# Approximate values from a learned model for possibly hypothetical materials

| crystal | space group | theory | remark | result |
|---|---|---|---|---|
| P63/mmc Sm(0001) on I-42d AgAlS2(110) | - | ML-r2SCAN+rVV10 with HSE06 band edges | this method failed a lab check; 4f levels left out | electron barrier 0.79 eV |
| Ag1 Al2 Ga1 Sr1 | Imm2, orthorhombic | ML-r2SCAN | - | predicted band gap 0.00 eV |